Machine-learning estimates, not calculations

4H-silicon carbide, Ge(Si)-S(Si) by ML-estimated HSE (remark: shallow levels aren't counted) → donor level (0/+) below E_c 0.81 eV